Machine-learning estimates, not calculations

Compound & Symmetry & Case & Method & Remark & Result \\
\hline
monoclinic HfO$_{2}$ & P2$_{1}$/c & pair made of boron replacing hafnium and aluminum replacing hafnium & surrogate hybrid DFT (HSE06) & shallow levels aren't counted & transition level above valence band (+1/0) 0.62 eV \\
4H-SiC & - & pair made of a lithium interstitial and sulfur replacing carbon & ML-estimated hybrid DFT (HSE06) & shallow levels aren't counted & transition level above valence band (+3/+1) 1.7 eV \\